Machine-learning estimates (not first-principles results):

Compound; Method; Remark; Gravimetric density [g/cm^3]
a-SrO-MgO-Ta2O5-Y2O3 (molar ratio 50.6:28.9:10.8:9.6); ML-r2SCAN+rVV10; a learned potential made the glass; 5.21
amorphous La52Ta26Ge22 oxide; ML-r2SCAN+rVV10; a learned potential made the glass; 6.46